Predictions of a model fitted to DFT for known or invented materials

ML-r2SCAN+rVV10 gives Pnma PdGe(111) on Im-3m W(110) (remark: this method failed a lab check) an interfacial work of separation of 3.85 J m⁻².

ML-r2SCAN+rVV10 gives Fd-3m PrPt2(111)/P6_3mc CdSe(11-20) (remark: this method failed a lab check) an interfacial work of separation of 1.77 J m⁻².

ML-r2SCAN+rVV10 gives P63/mmc LaSeF(10-12) on F-43m GaAs(110) (remark: this method failed a lab check) an interfacial work of separation of 0.71 J m⁻².

ML-r2SCAN+rVV10 predicts that Immm CsS(011)/Pca2_1 HfO2(100) (remark: this method failed a lab check) has an interfacial work of separation of 0.37 J m⁻².

ML-r2SCAN+rVV10 predicts that Pmc2_1 AlInN2(010) [wurtzite (10-10)]/R3m BaTiO3(11-20), lattice match 2 (remark: this method failed a lab check) has an interfacial work of separation of 1.24 J m⁻².

ML-r2SCAN+rVV10 predicts that P6/mmm YSi2(10-10) on F-43m ZnTe(100) (remark: this method failed a lab check) has an interfacial work of separation of 0.74 J m⁻².

ML-r2SCAN+rVV10 predicts that Pm-3m SmRh(100)/P4_2/nmc ZrO2(001) (remark: this method failed a lab check) has an interfacial work of separation of 2.10 J m⁻².

ML-r2SCAN+rVV10 predicts that Ibam SiSe2(110)/C2/m SrBi2O4(100) (remark: this method failed a lab check) has an interfacial work of separation of 0.17 J m⁻².

ML-r2SCAN+rVV10 gives Fm-3m CaF2(111)/Fd-3m Ge(110), lattice match 3 (remark: this method failed a lab check) an interfacial work of separation of 0.33 J m⁻².

ML-r2SCAN+rVV10 gives Fm-3m SrO(100)/Fm-3m SrTe(100) (remark: this method failed a lab check) an interfacial work of separation of 0.46 J m⁻².

ML-r2SCAN+rVV10 predicts that P2_1 Te2O5(001)/Fm-3m Zn2Ge(111) (remark: this method failed a lab check) has an interfacial work of separation of 0.96 J m⁻².

ML-r2SCAN+rVV10 predicts that P6_3mc Ru7B3(10-10)/Fd-3m LaRh2(110) (remark: this method failed a lab check) has an interfacial work of separation of 4.45 J m⁻².